Estimates, from a fitted model

# ML-estimated electrical resistivity [μΩ cm]; ML-estimated modulus of compression [GPa]; ML-estimated total thermal conductivity [W/(cm K)]
Rh₂₃C₆ 32.6 272 0.278
GdNi₆Ga₆ 39.7 139 0.210
Cr₃Pd₄ 38.5 157 0.223
LuB2Sn 33.3 125 0.293
Cmcm EuSn₂Rh 69 72 0.126
Ti₆C₅ 33.1 230 0.381
Sc3PbGe 75 81 0.057
In₈Ir₂O 189 85 0.0336